Machine-learning estimates, not calculations

Crystal; Method; Remark; Work of separation [J/m²]
orthorhombic CaAg(010) deposited on rhombohedral MoB2(10-14); ML-predicted r2SCAN+rVV10; -; 2
Pd(111) in contact with NaCl(001); ML-predicted r2SCAN+rVV10; this method failed a lab check: a work of adhesion's change between two substrates; 0.6
face-centered cubic Al(100) deposited on tetragonal CoPt(100); ML-predicted r2SCAN+rVV10; -; 4.6
Fe(110) in contact with V-ended V3Si(111); ML-predicted r2SCAN+rVV10; this method has passed no lab check, and failed one on pairs that react; 4.9
R-3c Ni3C(10-14) on C2/c ZrMo2O8(001); ML-predicted r2SCAN+rVV10; this method failed a lab check: work of separation; 1.7
tetragonal MoO2(100) deposited on cubic NaCl(100); ML-predicted r2SCAN+rVV10; this method failed a lab check: work of separation; 0.2
tetragonal FePt(001) deposited on hexagonal NbB2(0001); ML-predicted r2SCAN+rVV10; -; 5.9
hexagonal HfB2(11-20) deposited on orthorhombic Cr3C2(001); ML-predicted r2SCAN+rVV10; -; 5.5